Ba2Tc6Se11 [R-3c, no. 167], (01-12) surface plane, from the bulk band edges
functional: ML-hybrid DFT (HSE06)
ionization energy: 4.84 eV

C5H11N3S [P21/c, no. 14], (2 1 -1) surface plane, from the bulk band edges
functional: ML-hybrid DFT (HSE06)
ionization energy: 6.03 eV

SrIn2N2 [P63/mmc, no. 194], (11-20) surface plane, from the bulk band edges
functional: ML-hybrid DFT (HSE06)
ionization energy: 3.56 eV

Ca2ZnO3 [C2/c, no. 15], (0 0 1) surface plane, from the bulk band edges
functional: ML-hybrid DFT (HSE06)
ionization energy: 5.83 eV